Properties predicted by machine learning for materials that may not exist (not simulated directly).

ML-r²SCAN gives Ca2Ag3In4Ga (space group P-4m2) an unscreened Drude plasma frequency ħω_p of 5.6 eV.

ML-r²SCAN gives Fe3 Ni3 P4 Sn1 (space group R3, rhombohedral) a D(E_F) of 0.33 per eV per atom.

ML-r²SCAN gives Ga2 N3 Y1 (space group Cmc2₁, orthorhombic) (calculated at 300 K) a four-phonon percentage of the total scattering rate of heat-carrying phonons of 4.0.

ML-HSE06 gives RaTiO3 (space group R3m) a reflectance R (hν < E_g) of 0.14.

ML-r²SCAN gives Ca2 Ni2 Sr1 (space group P4/mbm, tetragonal) an ε″ (interband, 1.25 eV) of 25.

ML-r²SCAN gives Be4ZrN4 (space group Pnma) (at 300 K) a percentage of lattice thermal conductivity from wave-like tunnelling of 7.

ML-r²SCAN predicts that a (101̄0) slab of C1 Mg1 N2 (space group P6₃/mmc, hexagonal) has an occupied surface-state energy referenced to the valence band top of 0.48 eV.

ML-r²SCAN predicts that Hf3Zr2Co2 (space group C2/c) has a V/N of 19 A^3/atom.